Estimates, from a fitted model

# ML-estimated band gap [electron volts]; ML-estimated volume per atom [Å³ per atom]
Rb3TbTe3 | 2.24 43
NbNiO3 | 2.35 10.8
Cu2GeO2 (C2/c) | 1.99 13.2
GaO7P2Rb | 6.29 13.6
CsInSn1.6Ge0.4Se6 | 1.92 32
Na2.25Ag0.75PSe4 | 2.29 25
CoF21Rb7Se3 | 3.65 17.6
Cs2P0.75As2.25 | 1.19 38
Gd3Pt2ClO8 | 2.24 13.9
CuI6Tl4 | 2.22 37
EuCd1.8Mg0.2As2 | 0.75 25
Ce0.1O2Zr0.9 (Fm-3m) | 3.82 11.8
Cu6H12O24Sn6 | 3.03 9.8
NNbS | 1.36 14.4
Hf0.9Zr0.1O2 | 5.53 11.4
Tl5Cr0.2Hg1.8I4Br5 | 2.27 35
Si4Ir3S | 0.78 14.8
Al0.41Sn0.59O2 | 4.43 10.7
kesterite AgCuS4SnZn | 1.57 21
ordered Ca0.5Sr0.5IrSe3 | 0.74 22
Pb0.7Ag0.3Se | 0.33 26
Tl4Hg3Sb1.94In0.06As8S20 | 1.87 25
Er2Mo3O10 | 0.75 12.2
Te0.9Se0.1AuI | 1.20 32